1. Ba12Sr4Fe12Ag3Au in C222: ML-r²SCAN E_form 0.11 eV atom⁻¹
2. SrAu2AlSn in I4mm: ML-r²SCAN estimated band gap 0.00 eV
3. amorphous Ge71Mg29 oxide: ML-r2SCAN+rVV10 (remark: a learned potential made the glass) Young's modulus E 77 GPa
4. glassy Zr–Al–O–N (25.9 at.% Zr, 11.6 at.% Al, 48.7 at.% O and 13.7 at.% N): ML-r2SCAN with HSE06's shift (remark: a learned potential made the glass; this method failed a lab check) estimated optical band gap E_g from the Tauc plot 3.77 eV